Machine-learning estimates, not calculations

According to estimated r²SCAN+rVV10, tetragonal Cr₅B₃(112) deposited on AlB2-type ThNi₂(101̄0) has an interfacial work of separation of 5.19 J/m^2.
According to estimated r²SCAN+rVV10, cubic NbC(100) deposited on cubic Tl₂PtCl₆(100) (remark: this method failed a lab check: work of separation) has an interfacial work of separation of 0.51 J/m^2.
According to estimated r²SCAN+rVV10, Cmmm Nb5B6(010) on P6/mmm MgB2(10-11) has an interfacial work of separation of 3.59 J/m^2.
At the estimated r²SCAN+rVV10 level, cubic InSb(110) deposited on cubic NaCl(110) shows an interfacial work of separation of 0.21 J/m^2.
At the estimated r²SCAN+rVV10 level, cubic YbHg(110) deposited on cubic LuNiSb(110) (remark: this method failed a lab check: work of separation) shows an interfacial work of separation of 2.04 J/m^2.
At the estimated r²SCAN+rVV10 level, hexagonal NbSe₂(0001) deposited on hexagonal BaAg₅(101̄0) shows an interfacial work of separation of 1.63 J/m^2.
According to estimated r²SCAN+rVV10, orthorhombic YGe(001) deposited on trigonal CaMg₂Sb₂(0001) (remark: this method failed a lab check: work of separation) has an interfacial work of separation of 1.15 J/m^2.
According to estimated r²SCAN+rVV10, C49 ZrSi₂(001) deposited on ZrSi2-type HfGe₂(010) has an interfacial work of separation of 2.59 J/m^2.
At the estimated r²SCAN+rVV10 level, cubic Yb(111) deposited on trigonal CaMg₂Bi₂(0001) (remark: this method failed a lab check: work of separation) shows an interfacial work of separation of 1.15 J/m^2.
According to estimated r²SCAN+rVV10, orthorhombic PbZrO₃(001) deposited on rock-salt KH(100) has an interfacial work of separation of 1.51 J/m^2.
According to estimated r²SCAN+rVV10, cubic Mo₃Si(100) deposited on L10 NbIr(110) has an interfacial work of separation of 4.91 J/m^2.
At the estimated r²SCAN+rVV10 level, cubic LaRh₂(100) deposited on D022 NbGa₃(001) shows an interfacial work of separation of 3.55 J/m^2.